# Approximate values from a learned model for real and hypothetical materials

Crystal	Symmetry	System	Theory	Remark	Result
Sr2CuAu6Ir	Pnma, orthorhombic	-	ML-r2SCAN	-	ε1 at 633 nm -2.7
SrV2F6	C2/m	-	ML-r²SCAN+U	-	magnon bandwidth 11.7 meV
ErBi2O4Br	P4/mmm, tetragonal	Zr_Er	ML-r²SCAN with HSE06 band edges	further charges may be stable; 4f levels left out	charge-state transition level (−1/0) under the CBM 0.01 eV
Ba2GaV2Rb11	P32	-	ML-r²SCAN+U	-	valence-band separation Ev1 − Ev2 within the VBM spin channel 0.020 eV
Mg2RhNi	P6_3/mmc, hexagonal	-	ML-r2SCAN	-	Fermi-surface rms average of vF 4.81 ×10⁵ m/s
ErGa2Al8	Pbam, orthorhombic	-	ML-r2SCAN	-	average volume per atom 17.3 Å3/atom
Ca3GeBr	Pm-3m	(210) surface	ML-r2SCAN	-	direction-averaged surface stress (tensile positive) 0.60 N/m
SrInF5	P2_12_12_1, orthorhombic	-	ML-r²SCAN+U shifted to the HSE06 gap	-	ideal solar cell efficiency η (thickness L = 0.5 μm, direct absorption) 0.0 %